Neural-network predictions.

* FNO₂Zn₄ in No. 82: ML-DFT-r2SCAN shear elastic modulus 30 GPa
* titanium ditelluride/monolayer WSSe (S side down): ML-r2SCAN+rVV10 unrelaxed work of separation W_sep 0.3 J/m2
* tetragonal barium orthostannate (001) on orthorhombic Cu₃Sn(001): ML-r2SCAN+rVV10 (remark: this method failed a lab check) ideal work of separation (W_sep) 0.8 J/m2
* AgAlTeS in I212121, Co on S's site: ML-r2SCAN with HSE06 band edges (remark: further charges may be stable) (0/−1) charge transition level above the VBM 1.4 eV
* K2Na2SiGeAs4 in Pc: ML-DFT-HSE06 high-frequency dielectric constant 6.4
* lanthanum aluminum oxide La₆Al₂O in No. 225: ML-DFT-HSE06 predicted bandgap energy 0.0 eV
* ClP₂Zn in No. 14, Ge_P: an ML model of the study of a defect (r2SCAN+rVV10, against HSE06's band edges) (remark: further charges may be stable) defect formation energy at mid-gap under the most favorable growth conditions 0.9 eV
* neodymium protactinium oxide NdPaO₄ in No. 15, absolute temperature 300 K: ML-r2SCAN+U κ_L (isotopically pure) 6 W m⁻¹ K⁻¹